Learned estimates of DFT results for real and hypothetical materials (not calculations):

Calculations on Sb on Se's site in AlSiSe3 (P-31m) with ML-r2SCAN+rVV10 with HSE06 band edges (remark: further charges may be stable) yield an ε(0/-) − Ev of 1.50 eV.

With ML-HSE06 + spin-orbit coupling, we obtain for GaSb/In0.125Al0.625Ga0.25As0.375Sb0.625 on InP(001) (remark: this method failed a lab check) a conduction band offset of In₀.₁₂₅Al₀.₆₂₅Ga₀.₂₅As₀.₃₇₅Sb₀.₆₂₅ with respect to GaSb of 0.11 eV.